Machine-learning estimates, not calculations

Q: What does ML-predicted DFT-r2SCAN give for I migration by the vacancy mechanism in HfO2 (P21/c) (monoclinic, on O's site, paired with a vacancy of O, charge +1)?
A: The migration barrier is 3.2 eV.